- Y14Zn14Re10Ni2Ir (Pmc2_1): ML-r²SCAN ε″(633 nm) 24
- MgTaCoRh (F-43m): ML-r²SCAN reflectance at 450 nm 52 %
- SrFeAsO5 (C2/c): ML-r2SCAN+U shifted to the HSE06 gap predicted E_onset − E_g 0.13 eV
- LaNdH2Te2 (P-6m2): ML-r2SCAN shifted to the HSE06 gap limiting efficiency of a 0.5-micrometre-thick solar cell based on the direct absorption spectrum 13 %